A fitted model's guesses for known or invented materials:

Crystal  Symmetry  Case  Method  Remark  Result
Ag3NbS4  P-43m  S vacancy  ML-HSE06 hybrid DFT  further charges may be stable  transition level above valence band (+1/0) 0.1 eV
Se61Ge22As17 glass  -  -  an ML model of a learned potential  -  density 4.1 g/cm³
Fe3PtN  Pmma, no. 51  -  ML-r2SCAN meta-GGA  -  plasma frequency 3.3 eV
Si0.53B0.47O1.49N0.18 glass  -  -  ML-r2SCAN meta-GGA  a learned potential made the glass  static dielectric constant 3.9
Al0.8Hf0.11La0.09O0.75N0.54 glass  -  -  ML-r2SCAN meta-GGA  a learned potential made the glass  static dielectric constant 13
HfO2-SiO2-Y2O3-B2O3 glass (34.5 mol% SiO2, 12.6 mol% Y2O3 and 2.3 mol% B2O3, balance HfO2)  -  -  ML-r2SCAN+rVV10  a learned potential made the glass  formation energy -3.5 eV/atom
Cu2HfO3  Pmmn  (001) surface, from the bulk band edges  ML-r2SCAN meta-GGA  -  ionization energy 5.1 eV
Li2MgZn4TiS8  P-4, no. 81  Mg vacancy  ML-DD-RSH-CAM  further charges may be stable  transition level above valence band (0/-1) 1.6 eV
BaMg2OsH8  P42/mmc, no. 131  -  ML-HSE06 hybrid DFT  -  electronic permittivity 4.2
NaZn2BO4  Pmn21  (120) surface  ML-r2SCAN+rVV10  -  surface energy 1.0 J/m²
AgMg(110) bonded to TiN(110)  -  -  ML-r2SCAN+rVV10  this method failed a lab check  work of separation 2.3 J/m²
ZnO(10-10)–ZrNi interface  -  -  ML-r2SCAN meta-GGA  -  interface energy -2.9 J/m²
RbNaAg4As2S8  P-1, no. 2  -  ML-r2SCAN meta-GGA  without LO-TO splitting  highest zone-center phonon 415 cm⁻¹
amorphous Al68La18Ag14 oxynitride with 38% N  -  -  ML-r2SCAN meta-GGA  a learned potential made the glass  formation energy -2.3 eV/atom
PdAl6  Cmcm, no. 63  neutral Pd vacancy, Pd-rich limit  ML-r2SCAN meta-GGA  -  formation energy 2.8 eV
CdS/CdSe heterostructure on a (001) GaSb substrate  -  -  ML-HSE06 + spin-orbit coupling  this method failed a lab check  hole barrier from the first layer into the second -0.4 eV